# Values estimated by a neural network for materials that may not exist (not first-principles results)

- monoclinic MgCd2S3 in Cc, (021) surface plane: ML-r²SCAN+rVV10 estimated gap at face 2.26 eV
- SmScS3 in Pnma, (100) surface: ML-DFT (r2SCAN) (remark: 4f levels left out) estimated gap at face 2.00 eV
- monoclinic Mn(SeO3)2 (manganese(IV) selenite) in P2_1/c, (111) surface plane: ML-r²SCAN+U estimated gap at face 0.53 eV
- Sr2NiB6O12 in R-3, (01-15) surface: ML-r²SCAN+U estimated gap at face 3.69 eV